Estimates, from a fitted model

For each compound: ML-estimated band gap [eV]; ML-estimated volume per atom [Å³]; ML-estimated formation enthalpy [eV/atom]; ML-estimated room-temperature thermal conductivity [W/(m K)]
BeY₅O₇ = 4.84 13.94 -3.66 4.49
Sr₀.₈Si₀.₂₁Te₀.₂Se₀.₇₉ = 2.36 29.6 -1.77 0.85
TiSiO₄ = 4.21 10.76 -3.20 6.1
Sr₃GaSe₄Cl = 3.02 27.2 -1.95 0.82
NiC₂(ON)₂ = 3.43 11.90 -0.49 5.6
K₀.₉₇Cs₀.₀₃SrCO₃F = 6.40 16.10 -2.64 1.65
VSeS = 0.48 18.61 -0.88 3.34
V₂Ta₆Te₃S₁₂Ge₂ = 0.14 20.3 -0.98 1.52
KSb₃PbS₆ = 1.65 26.2 -0.50 0.68
Sb₂Se₂.₉₄S₀.₀₆ = 1.15 27.1 -0.26 0.86
Mg₀.₂Mn₀.₈O = 3.74 10.63 -2.24 6.5
Ag₃TaS₄ = 2.61 25.0 -0.54 0.99
PtN₂C₂ = 3.25 16.90 0.29 7.0
P₀.₉₆As₀.₀₄ = 0.51 20.4 -0.02 11.6
GaAs₀.₉Bi₀.₁ = 0.82 23.4 -0.36 8.5
Ga₈Hg₂As₁₀S₅ = 1.37 22.8 -0.46 1.83
Ce₁.₈₈Gd₀.₁₂O₃ = 2.69 16.31 -3.78 2.79
SrBr₆ = 2.31 34.6 -1.06 0.56
Ga₀.₂₉Al₁.₇₁Se₃ = 3.00 24.7 -1.10 1.40
ZnCu₂SiTe₃.₉₈S₀.₀₂ = 1.40 26.2 -0.27 3.07
K₆Dy₂Tc₃H₃₃ = 4.44 12.39 -0.26 1.60
Ba3SmTa3O12 = 4.24 14.57 -3.38 1.23
LiGa₂AgTe₄ = 1.60 29.1 -0.52 1.45
K₄Hf₃Se₁₃.₅S₀.₅ = 1.97 27.8 -1.12 0.92